Rough figures, taken from calculations and perturbed at random.

This section concerns a complex of a substitutional silicon impurity at the zirconium site and a substitutional chlorine impurity at the oxygen site in monoclinic zirconia (P21/c) (remark: Cl_O–Si_Zr(+5) can rearrange into a lower defect; Cl_O–Si_Zr(+5) may not be converged; the host may rearrange around Cl_O–Si_Zr(+5); the host may rearrange around Cl_O(+3)), whose binding energy (positive if they attract) (Cl_O(+3) + Si_Zr(+1) + h⁺ → Cl_O–Si_Zr(+5)) in approximate HSE06 is about 1.32 eV.
The approximate HSE06 value of the binding energy (positive if they attract) (Fe_Ga(0) + v_Ga(-3) → Fe_Ga–v_Ga(-3)) for a complex of a gallium vacancy defect and a substitutional iron impurity at the gallium site in gallium nitride (GaN) is about -0.10 eV.
For the As dopant occupying void site 2, surrounded by 4 Zr and 3 Si atoms, in the film of amorphous-Zr0.50Si0.50-on-Si contact sample 2, we find the approximate HSE06 + SOC shift of the electron barrier to be about 0.3 eV.
The approximate r2SCAN (VASP, relaxed) data give the segregation energy from the bulk for interstitial Al in the amorphous film of an a-Ti0.50(Si,Ge)0.50/Si0.5Ge0.5 contact (site 1, 1 Ti, 2 Ge and 1 Si neighbors, sample 11) as about 0.0 eV.
As for Au in Ru at 900 K, the segregation energy at the deepest site with approximate r2SCAN comes out at about -1.2 eV.
For a system consisting of a film of Zr3Te(100) [I-4] on SrZrO3(100) [Pm-3m] (remark: this method failed a lab check: work of separation), the approximate r2SCAN+rVV10 work of separation is about 1.9 J/m².
The table lists the approximate r2SCAN+rVV10 with HSE06 band edges electron barrier for Co(0001) deposited on MoO3(100) as 0.04 eV.
For Ga substituting for Si in atomic layer 2 of the interface between amorphous Ti0.50Si0.50 and Si (site 3, coordinated by 2 Ti and 4 Si, sample 14), approximate r2SCAN (VASP, unrelaxed, k points: 4) gives the segregation energy from the bulk as -1.15 eV.
Next is a complex of a substitutional zirconium impurity at the hafnium site and a substitutional aluminum impurity at the hafnium site in ferroelectric orthorhombic hafnium oxide, where approximate HSE06 puts the transition level above valence band (0/-1) at about 1.15 eV.
As for substitutional Al on Ge or Si sites at the Si0.75Ge0.25/Si(001) interface (1.69×10¹⁴ atoms/cm²) (remark: the alloy is an ordered stand-in), the energy relative to the main interface site (in place of Si, in the third atomic layer of Si) with approximate r2SCAN comes out at about 0.14 eV.
Approximate HSE06 + SOC hole barrier from the first layer into the second for MgTe0.9375S0.0625/Mg0.25Cd0.75Te (substrate: CdTe(001)): about -0.35 eV.
If you need the segregation energy from the bulk for silicon contacted by amorphous Ti0.33Si0.67 (sample 4) with Sn in place of Si at site 2 of plane 2 (4 neighboring Si atoms), approximate r2SCAN (VASP, unrelaxed) gives 0.08 eV.
